Calculated results with some random noise added

* GaN, complex formed by Sc substituting for Ga and Cd substituting for Ga (Sc_Ga–Cd_Ga): approximate HSE06 complex binding energy for neutral defects (isolated defects minus complex) -0.26 eV
* zinc-blende ZnS [F-43m], vacancy of S next to interstitial H: approximate HSE06 complex binding energy for (V_S-Hᵢ)′ from V_S× + Hᵢ′ (isolated defects minus complex) 2.18 eV
* bixbyite Sc₂O₃, complex formed by Si substituting for Sc and N substituting for O (Si_Sc–N_O): approximate HSE06 complex binding energy for (N_O-Si_Sc)′′ from N_O′ + Si_Sc′ (isolated defects minus complex) 0.25 eV
* alpha-quartz SiO₂, complex formed by a vacancy on the Si sublattice and Hf substituting for Si (V_Si–Hf_Si): approximate HSE06 (remark: Hf_Si–v_Si can rearrange into a lower defect) complex binding energy for (Hf_Si-V_Si)× from Hf_Si× + V_Si× (isolated defects minus complex) 2.25 eV
* wurtzite BeO [P6₃mc], complex formed by interstitial H and F substituting for O (Hᵢ–F_O): approximate HSE06 complex binding energy for (F_O-Hᵢ)× from F_O• + Hᵢ′ (isolated defects minus complex) 1.17 eV
* alpha-SnO, complex formed by K substituting for Sn and K substituting for Sn (K_Sn–K_Sn): approximate HSE06 complex binding energy for (K_Sn-K_Sn)′′ from K_Sn′ + K_Sn′ (isolated defects minus complex) -0.06 eV
* AlN, complex formed by Zr substituting for Al and Ge substituting for Al (Zr_Al–Ge_Al): approximate HSE06 (remark: the host may rearrange around Ge_Al–Zr_Al(-2)) complex binding energy for (Ge_Al-Zr_Al)′′ from Ge_Al′ + Zr_Al′ (isolated defects minus complex) 1.39 eV
* alpha-CaF₂, complex formed by a vacancy on the Ca sublattice and Y substituting for Ca (V_Ca–Y_Ca): approximate HSE06 (remark: the host may rearrange around v_Ca(0)) complex binding energy for neutral defects (isolated defects minus complex) 8.27 eV
* bixbyite Y₂O₃, complex formed by N substituting for O and Ge substituting for Y (N_O–Ge_Y): approximate HSE06 complex binding energy for neutral defects (isolated defects minus complex) 3.46 eV
* monoclinic ZrO₂, complex formed by Cl substituting for O and Ca substituting for Zr (Cl_O–Ca_Zr): approximate HSE06 (remark: the host may rearrange around Ca_Zr–Cl_O(+1); the host may rearrange around Ca_Zr(0)) complex binding energy for (Ca_Zr-Cl_O)• from Ca_Zr× + Cl_O• (isolated defects minus complex) 1.47 eV
* ZnGaInO₄ [P2/m], complex formed by W substituting for In and N substituting for O (W_In–N_O), ordered alloy phase: approximate HSE06 (remark: N_O–W_In(+5) is lower with its parts further apart; the host may rearrange around N_O–W_In(+5); N_O–W_In(+5) may not be converged; the host may rearrange around N_O(+2); W_In(+3) may not be converged) complex binding energy for (N_O-W_In)••••• from N_O•• + W_In••• (isolated defects minus complex) -0.7 eV
* Si, complex formed by a substitutional Se dopant and a substitutional Pt dopant (Se_Si–Pt_Si): approximate HSE06 complex binding energy for (Pt_Si-Se_Si)× from Pt_Si′ + Se_Si• (isolated defects minus complex) 1.5 eV
* beta-Ga2O3 [C2/m], vacancy of O next to a vacancy of O: approximate HSE06 complex binding energy for (V_O-V_O)× from V_O× + V_O× (isolated defects minus complex) 0.05 eV
* α-Al₂O₃ [R3̄c], complex formed by a vacancy on the O sublattice and Ca substituting for Al (V_O–Ca_Al): approximate HSE06 complex binding energy for (Ca_Al-V_O)′ from Ca_Al′ + V_O× (isolated defects minus complex) 0.42 eV
* ZnO, complex formed by Na substituting for Zn and Cu substituting for Zn (Na_Zn–Cu_Zn): approximate HSE06 (remark: a level of Na_Zn may be missing) complex binding energy for n-type limit, EF = Ec (isolated defects minus complex) 0.19 eV
* β-Si₃N₄, complex formed by antisite Si on the N sublattice and antisite Si on the N sublattice (Si_N–Si_N): approximate HSE06 complex binding energy for neutral defects (isolated defects minus complex) 5.22 eV
* hexagonal La2O3 [P-3m1], Ge on La's site next to N on O's site: approximate HSE06 (remark: the host may rearrange around N_O(+2)) complex binding energy for (Ge_La-N_O)••• from Ge_La• + N_O•• (isolated defects minus complex) 0.93 eV
* zircon-type ZrSiO₄, complex formed by La substituting for Zr and F substituting for O (La_Zr–F_O): approximate HSE06 complex binding energy for neutral defects (isolated defects minus complex) 6.05 eV
* HfO₂ [Pca2₁], complex formed by Sr substituting for Hf and N substituting for O (Sr_Hf–N_O): approximate HSE06 complex binding energy for (N_O-Sr_Hf)′′′ from N_O′ + Sr_Hf′′ (isolated defects minus complex) -1.01 eV
* 2H-MoS2 [P63/mmc], N on S's site next to a vacancy of Mo: approximate HSE06 (remark: N_S–v_Mo can rearrange into a lower defect) complex binding energy for neutral defects (isolated defects minus complex) 0.24 eV
* alpha-quartz GeO₂ [P3₁21], complex formed by Hf substituting for Ge and F substituting for O (Hf_Ge–F_O): approximate HSE06 complex binding energy for (F_O-Hf_Ge)• from F_O• + Hf_Ge× (isolated defects minus complex) 0.99 eV
* ZnTe, complex formed by P substituting for Te and N substituting for Te (P_Te–N_Te): approximate HSE06 complex binding energy for EF = Ev + Eg/2 (isolated defects minus complex) -0.18 eV
* ZrHfO₄ [Pc], complex formed by Ti substituting for Hf and Al substituting for Zr (Ti_Hf–Al_Zr), ordered alloy phase: approximate HSE06 (remark: the host may rearrange around Al_Zr–Ti_Hf(+2); the host may rearrange around Al_Zr(+1); the host may rearrange around Ti_Hf(+2)) complex binding energy for Fermi level at the host's own trapped hole's level (isolated defects minus complex) 0.18 eV
* zinc-blende SiGe, complex formed by interstitial F and P substituting for Si (Fᵢ–P_Si), ordered alloy phase: approximate HSE06 (remark: P_Si–F_i(+2) can rearrange into a lower defect; P_Si(+1) can rearrange into a lower defect; F_i(+1) can rearrange into a lower defect; F_i can rearrange into a lower defect) complex binding energy for (P_Si-Fᵢ)•• from P_Si• + Fᵢ• (isolated defects minus complex) -0.63 eV